| compound | symmetry | case | functional | remark | result |
|---|---|---|---|---|---|
| Mn2CoRu | F-43m | - | ML-r2SCAN | - | plasma frequency 3.76 eV |
| β-Al0.25In0.25Ga1.5O3/β-Ga1.25Al0.75O3 heterostructure, pseudomorphic on β-Al1.25Ga0.75O3(−201) | - | - | an ML model of a dielectric-dependent hybrid + SOC | this method failed a lab check | hole barrier from the first layer into the second 0.31 eV |
| Hf2Se3S(11-20) | P-3m1 | - | ML-r2SCAN+rVV10 | - | surface energy 0.77 J/m² |
| Ca2AlRuO6 | P-6m2 | - | ML-PBE0 | without LO-TO splitting | top optical phonon 830 cm⁻¹ |
| LiCaAuHgAs2 | P21/m | - | ML-r2SCAN | - | predicted band gap 0.00 eV |
| Rb10Ta7IrRh2Se41 | P21/c | - | ML-r2SCANh | - | electronic permittivity 5.82 |
| Na2Cr2O7 | P-3 | - | ML-r2SCAN+rVV10 | - | energy of formation -1.96 eV per atom |
| C16H11BrO2 | P-1 | Se replacing Br | ML-r2SCAN with HSE06 band edges | further charges may be stable | transition level above valence band (0/-1) 2.28 eV |